Estimated by a model fitted to DFT

Calculations on ScSi(001) on hexagonal Co(10-10) with ML-estimated r2SCAN+rVV10 yield a separation work of 3.16 J/m^2.
With ML-estimated r2SCAN+rVV10, we obtain for P-6m2 LiPd(0001) on P6/mmm FeSn(0001) a separation work of 3.17 J/m^2.
Calculations on InAs(111)A on SrCaSn(001) with ML-estimated r2SCAN+rVV10 yield a separation work of 1.03 J/m^2.
With ML-estimated r2SCAN+rVV10, we obtain for NbSe2(0001) on KNdS2(0001) (remark: this method failed a lab check: work of separation) a separation work of 0.36 J/m^2.
With ML-estimated r2SCAN+rVV10, we obtain for Mg2Ge(110) on KBr(100) a separation work of 0.3 J/m^2.
With ML-estimated r2SCAN+rVV10, we obtain for Pbcn V2C(010) on Pnma Ca2SiO4(100) (remark: this method failed a lab check: work of separation) a separation work of 1.62 J/m^2.
With ML-estimated r2SCAN+rVV10, we obtain for Fm-3m TiC(100) on Imma Zn2SnO4(001) [spinel (100)] (remark: this method failed a lab check: work of separation) a separation work of 2.49 J/m^2.
With ML-estimated r2SCAN+rVV10, we obtain for Ta2Ni(101) on RuO2(110) a separation work of 4.95 J/m^2.
Calculations on R32 Ni3Se2(10-11) on P-421c Pd4Se(001) with ML-estimated r2SCAN+rVV10 yield a separation work of 2.02 J/m^2.
Calculations on P4/mmm TaRu(111) on Fd-3m YPt2(110) with ML-estimated r2SCAN+rVV10 yield a separation work of 4.34 J/m^2.
With ML-estimated r2SCAN+rVV10, we obtain for I4/mmm WSi2(110) on Fm-3m K2Pt(111) (remark: this method failed a lab check: work of separation) a separation work of 0.71 J/m^2.
Calculations on TaSb2(20-1) on Pd5B2(100) with ML-estimated r2SCAN+rVV10 yield a separation work of 2.37 J/m^2.
Calculations on Ga(010) on TiSi2(010) (C54 structure) with ML-estimated r2SCAN+rVV10 (remark: this method has passed no lab check, and failed one on pairs that react) yield an ideal work of separation (W_sep) of 2.14 J/m^2.
Calculations on NbB(111) on Ir3Si4(100) with ML-estimated r2SCAN+rVV10 yield a separation work of 4.27 J/m^2.
With ML-estimated r2SCAN+rVV10, we obtain for Nb3Al2C(100) on SrO(100) (remark: this method failed a lab check: work of separation) a separation work of 1.58 J/m^2.
With ML-estimated r2SCAN+rVV10, we obtain for Sr2In2O5(100) on InP(100) a separation work of 2.72 J/m^2.
With ML-estimated r2SCAN+rVV10, we obtain for Cs(110) on LaMg3(110) a separation work of 0.51 J/m^2.
With ML-estimated r2SCAN+rVV10, we obtain for Ir3Ge7(100) on WN(10-10) a separation work of 1.42 J/m^2.
With ML-estimated r2SCAN+rVV10, we obtain for Hf5Te4(110) on BaF2(111) (remark: this method failed a lab check: work of separation) a separation work of 0.64 J/m^2.
With ML-estimated r2SCAN+rVV10, we obtain for YGe3(001) on Ta(111) a separation work of 3.51 J/m^2.
Calculations on Fm-3m CaSe(100) on P63mc CdSe(10-10) with ML-estimated r2SCAN+rVV10 yield a separation work of 0.44 J/m^2.
With ML-estimated r2SCAN+rVV10, we obtain for CoPt(101) on Ge2As2Te5(0001) (remark: this method failed a lab check: work of separation) a separation work of 1.41 J/m^2.
With ML-estimated r2SCAN+rVV10, we obtain for ZrRh3(110) on Sb2Te(0001) a separation work of 2.87 J/m^2.
Calculations on NbPd3(112) on Sb2Te2Se(0001) with ML-estimated r2SCAN+rVV10 (remark: this method failed a lab check: work of separation) yield a separation work of 1.37 J/m^2.